Output of a DFT surrogate for materials that may not exist (not simulated directly).

## Ca1 S2 Sn2 (space group P-3m1)
ML-r2SCAN+rVV10 results
remark: without LO-TO splitting
highest-frequency Γ mode without LO–TO splitting: 297 1/cm

## Hg3 Sb1 Sr4 (space group Pc)
ML-r²SCAN results
remark: without LO-TO splitting
highest-frequency Γ mode without LO–TO splitting: 136 1/cm

## Na3Al3Sb4 (space group I-43d)
ML-r2SCAN+rVV10 results
remark: without LO-TO splitting
highest-frequency Γ mode without LO–TO splitting: 330 1/cm

## Ba6 Ca4 Cu15 O25 (space group Cm)
ML-PBEsol+U results
remark: without LO-TO splitting
highest-frequency Γ mode without LO–TO splitting: 640 1/cm

## MgAuInSe3 (space group I-42m)
ML-r2SCAN+rVV10 results
remark: without LO-TO splitting
highest-frequency Γ mode without LO–TO splitting: 291 1/cm

## Cs3 In6 N3 O20 (space group P-1)
ML-r²SCAN results
remark: without LO-TO splitting
highest-frequency Γ mode without LO–TO splitting: 1384 1/cm

## B7 Bi1 H8 O16 (space group Pmm2)
ML-r²SCAN results
remark: without LO-TO splitting
highest-frequency Γ mode without LO–TO splitting: 3641 1/cm

## O13 Os1 Ti5 (space group P2_1/c)
ML-HSE results
remark: without LO-TO splitting
highest-frequency Γ mode without LO–TO splitting: 879 1/cm